compound & space group & system & theory & remark & result \\
\hline
PS$_{2}$ & C2 & (101) facet & ML-DFT (r2SCAN) & - & IP 6.04 eV \\
Ga$_{3}$VO$_{6}$ & R-3 & - & ML-PBEsol+U & without LO-TO splitting & highest-frequency Γ mode without LO–TO splitting 716 cm^-1 \\